Estimates, from a fitted model

# ML-estimated transverse sound speed [km/s]
Ni4Sn3.48Sb8.52, 2.31
CaFe2As1.84P0.16 (I4/mmm), 2.27
VGeTe3, 1.70
Zn0.009Cu0.008TeAg0.012Ni1.071, 2.02
Ir2Hf, 2.57
CMn2Rh, 3.14
CsMnSbTe6Se6, 1.52
AlHf3C2, 3.44
Cu2.9Ag0.1SbSe4, 1.98
Ce0.01Nd0.99, 1.59
Mg3Dy2Ge3O12, 3.48
Mo2Ho, 2.19
K2NiH6C4N4O3, 2.22
SmBiSnS4, 2.13
VGaMg2N4, 4.33
BiPr2 (I4/mmm), 1.82